amorphous Sr0.63Si0.26Ta0.11O0.76N0.44 | an ML model of a learned potential | density 4.53 g/cm^3
amorphous La2O3-Al2O3-SiO2-TiO2 (molar ratio 43.3:23.3:21.7:11.7) | an ML model of a learned potential | density 4.87 g/cm^3
amorphous SiO2-Y2O3 (molar ratio 85.7:14.3) | an ML model of a learned potential | density 2.91 g/cm^3
amorphous SiO2-Ta2O5-Al2O3 (molar ratio 84.4:7.5:8.1) | an ML model of a learned potential | density 2.86 g/cm^3
amorphous Te52Si18Ge17Se13 | an ML model of a learned potential | density 4.49 g/cm^3
amorphous As23Ga11Se16Te50 | an ML model of a learned potential | density 5.18 g/cm^3
amorphous SiO2-Ta2O5-Al2O3 (molar ratio 77.3:11.7:11) | an ML model of a learned potential | density 3.18 g/cm^3
amorphous Y0.51Si0.49O1.12N0.42 | an ML model of a learned potential | density 4.12 g/cm^3
amorphous Ge14Sb74S12 | an ML model of a learned potential | density 5.57 g/cm^3
amorphous Si63Y25Sc12 oxide | an ML model of a learned potential | density 3.15 g/cm^3
amorphous Si0.68Mg0.32O1.49N0.13 | an ML model of a learned potential | density 2.51 g/cm^3
amorphous Si0.93La0.07O1.07N0.6 | an ML model of a learned potential | density 2.91 g/cm^3
amorphous As26Sb14Se32S28 | an ML model of a learned potential | density 4.05 g/cm^3
amorphous Se64As18Ga13Te5 | an ML model of a learned potential | density 4.46 g/cm^3
amorphous Al0.64Si0.36O1.22N0.31 | an ML model of a learned potential | density 2.79 g/cm^3
amorphous Te56Si25As19 | an ML model of a learned potential | density 4.51 g/cm^3
amorphous Al2O3-Ta2O5-SiO2 (molar ratio 39.2:27.5:33.3) | an ML model of a learned potential | density 4.41 g/cm^3
amorphous Te52As26Ge13Ga9 | an ML model of a learned potential | density 5.19 g/cm^3
amorphous Se61Ge26As13 | an ML model of a learned potential | density 4.10 g/cm^3
amorphous Si61Ti36Ta3 oxynitride with 40% N | an ML model of a learned potential | density 3.39 g/cm^3
amorphous S47As23Ge18Se12 | an ML model of a learned potential | density 3.11 g/cm^3
amorphous Y49Se42Mg9 oxide | an ML model of a learned potential | density 4.45 g/cm^3
amorphous Sb22Si7S71 | an ML model of a learned potential | density 3.12 g/cm^3
amorphous Ge71As29 | an ML model of a learned potential | density 4.89 g/cm^3
amorphous Se80Si12Ge8 | an ML model of a learned potential | density 3.65 g/cm^3
amorphous S59Te29Ge12 | an ML model of a learned potential | density 3.53 g/cm^3
amorphous Si57Y43 oxynitride with 35% N | an ML model of a learned potential | density 3.93 g/cm^3
amorphous SiO2-MgO (molar ratio 76:24) | an ML model of a learned potential | density 2.33 g/cm^3
amorphous Sc82Al18 oxide | an ML model of a learned potential | density 3.73 g/cm^3
amorphous As14Se72Si14 | an ML model of a learned potential | density 3.72 g/cm^3
amorphous Se75Sb18Ge7 | an ML model of a learned potential | density 4.67 g/cm^3
amorphous Mg0.36Si0.36La0.28O0.78N0.48 | an ML model of a learned potential | density 4.21 g/cm^3